Approximate values from a learned model for known or invented materials.

ML-r2SCAN+rVV10 run on amorphous zirconium titanium hafnium oxide (Zr₀.₆₅Ti₀.₁₉Hf₀.₁₆O₂) (remark: a learned potential made the glass) finished: material density = 5.91 g/cm^3